## AgPS2 (space group C2/c)
ML-r²SCAN results
static dielectric constant: 9.1

## rhombohedral manganese bismuth chromium sulfide Mn$_2$BiCr$_3$S$_8$ (space group R-3m)
ML-r2SCAN and HSE06 results
static dielectric constant: 12.2

## K4PbSi2Se6 (space group P1)
ML-r2SCAN+rVV10 results
static dielectric constant: 10.7

## rhombohedral silver indium fluoride AgInF$_6$ (space group R-3)
ML-r2SCAN and HSE06 results
static dielectric constant: 6.6

## monoclinic RbGeH$_3$ (space group P2$_1$/m)
ML-r2SCAN+U and HSE06 results
static dielectric constant: 6.6

## tetragonal potassium beryllium arsenide KBeAs (space group P4/nmm)
ML-r2SCAN and r2SCAN+rVV10 results
static dielectric constant: 9.7

## monoclinic Ni$_3$Ge$_3$V$_2$O$_{12}$ (space group C2/m)
ML-r2SCAN+U and HSE06 results
static dielectric constant: 10.4

## triclinic yttrium aluminum iridium oxide Y$_{24}$Al$_7$IrO$_{48}$ (space group P1)
ML-r2SCAN+U, with HSE06's ε∞ results
static dielectric constant: 13.5

## orthorhombic magnesium zirconium selenide MgZrSe$_2$ (space group Amm2)
ML-r2SCAN and r2SCAN+rVV10 results
static dielectric constant: 23.2

## trigonal barium phosphide Ba$_3$P$_2$ (space group P-3m1)
ML-r2SCAN and r2SCAN+rVV10 results
static dielectric constant: 23.2

## orthorhombic vanadium nickel sulfide V$_2$Ni$_3$S$_8$ (space group Pbam)
ML-r²SCAN results
static dielectric constant: 17.1

## rhombohedral Y$_2$SF$_4$ (space group R-3m)
ML-r²SCAN results
static dielectric constant: 14.3

## cuspidine-type Ga$_2$Gd$_4$O$_9$
ML-HSE06 results
static dielectric constant: 14.7

## monoclinic iron oxide Fe$_6$O$_7$ (space group C2)
ML-r2SCAN, with HSE06's ε∞ results
static dielectric constant: 19.5

## KLa(CO3)2 (space group C2/c)
ML-r²SCAN results
static dielectric constant: 8.3

## orthorhombic Mg$_4$Si$_2$O$_9$H$_2$ (space group Imm2)
ML-PBEsol+U results
static dielectric constant: 5.81

## rhombohedral Hf$_4$RbCsP$_6$O$_{24}$ (space group R-3c)
ML-r²SCAN results
static dielectric constant: 9.0

## triclinic Ag$_2$CaSiTeSe$_3$ (space group P1)
ML-r2SCAN and r2SCAN+rVV10 results
static dielectric constant: 13.6

## triclinic Sn$_3$Ag$_4$Zn$_3$Li$_2$S$_{12}$ (space group P1)
ML-r2SCAN and HSE06 results
static dielectric constant: 8.5

## orthorhombic YMo$_3$As$_2$Rh$_3$O$_{18}$ (space group Pna2$_1$)
ML-r²SCAN results
static dielectric constant: 13.0

## BaLaAlO4 (space group P212121)
ML-r²SCAN results
static dielectric constant: 19.7

## trigonal zinc barium cobalt fluoride ZnBaCoF$_6$ (space group P-31c)
ML-r2SCAN+U and HSE06 results
static dielectric constant: 8.1

## monoclinic lanthanum gold oxide LaAuO$_3$ (space group C2/m)
ML-r2SCAN+U and HSE06 results
static dielectric constant: 13.4

## cubic ordered Ca$_{0.25}$Sr$_{0.75}$O (space group Pm-3m)
ML-PBE0 results
static dielectric constant: 27.8